Estimates, from a fitted model

For each compound: ML-estimated microhardness [HV]; ML-estimated thermal conductivity [W/(m K)]
In₄PbTe₃: 140 7.9
Mg1.9Zn0.1Si: 546 4.22
Ni₁.₅Rh₀.₅P: 420 15.0
LiScH₄C₄O₁₀: 250 2.14
LaCrB₄: 2200 10.2
Tm₂Mg₆V₄Ge₂O₂₃: 776 2.45
ScCoNi₅: 470 45.4
Zr₂SBi (space group P6₃/mmc, no. 194): 360 10.7